CsPOS2 in Pnna, #52 | ML-r²SCAN+rVV10 | cohesive energy 4.04 eV atom⁻¹
RbNaAgSb in P21/m | ML-r²SCAN + SOC | r²SCAN energy gap with spin-orbit interaction 1.08 eV